Estimates for ideal, clean interfaces

- Hf3Ge(100) (P42/n)/tin monoxide (001) (P4/nmm) interface: ML-predicted r2SCAN+rVV10 (remark: this method failed a lab check: work of separation) work of separation W_sep 1.29 J m⁻²
- vanadium monoboride (111) (Cmcm)/TaNi3(100) (Pmmn) interface: ML-predicted r2SCAN+rVV10 work of separation W_sep 4.7 J m⁻²
- zinc telluride (111)B (F-43m)/germanium telluride (111) (Fm-3m) interface: ML-predicted r2SCAN+rVV10 work of separation W_sep 0.57 J m⁻²
- TbMg(100) (Pm-3m)/cadmium selenide (110) (F-43m) interface: ML-predicted r2SCAN+rVV10 (remark: this method failed a lab check: work of separation) work of separation W_sep 2.27 J m⁻²
- hafnium(10-10) (P63/mmc)/xenon(100) (Fm-3m) interface: ML-predicted r2SCAN+rVV10 (remark: this method failed a lab check: work of separation) work of separation W_sep 0.24 J m⁻²
- OsAl2(110) (I4/mmm)/barium molybdate (001) (I41/a) interface: ML-predicted r2SCAN+rVV10 work of separation W_sep 0.89 J m⁻²
- zinc(0001) (P63/mmc)/silica(10-10) (P3221) interface: ML-predicted r2SCAN+rVV10 (remark: this method failed a lab check: work of separation) work of separation W_sep 1.61 J m⁻²
- P6/mmm ScB2(10-11) on Fm-3m ZrO2(110): ML-predicted r2SCAN+rVV10 (remark: this method failed a lab check: work of separation) work of separation W_sep 2.04 J m⁻²
- P4/mmm CoPt(001) on Fm-3m NaCl(110): ML-predicted r2SCAN+rVV10 (remark: this method failed a lab check: work of separation) work of separation W_sep 0.78 J m⁻²
- indium phosphate (010) (Cmcm)/zinc oxide (10-10) (P63mc) interface: ML-predicted r2SCAN+rVV10 work of separation W_sep 1.52 J m⁻²
- tungsten(111) (Im-3m)/LaMg3(111) (Fm-3m) interface: ML-predicted r2SCAN+rVV10 work of separation W_sep 3.23 J m⁻²
- Ca3SiO(110) (Pnma)/tungsten disulfide (0001) (P63/mmc) interface: ML-predicted r2SCAN+rVV10 work of separation W_sep 0.68 J m⁻²
- film of thallium(0001) on zirconium carbide (110) (rock salt type): ML-predicted r2SCAN+rVV10 (remark: this method has passed no lab check, and failed one on pairs that react) work of separation W_sep 1.83 J m⁻²
- vanadium monoboride (111) (Cmcm)/titanium diantimonide (101) (I4/mcm) interface: ML-predicted r2SCAN+rVV10 work of separation W_sep 2.57 J m⁻²
- MgTe2O5(001) (Pbcn)/silver(III) oxide (010) (Fdd2) interface: ML-predicted r2SCAN+rVV10 work of separation W_sep 1.79 J m⁻²
- niobium nitride (10-10) (P-6m2)/Zr2Ni(211) (I4/mcm) interface: ML-predicted r2SCAN+rVV10 work of separation W_sep 4.08 J m⁻²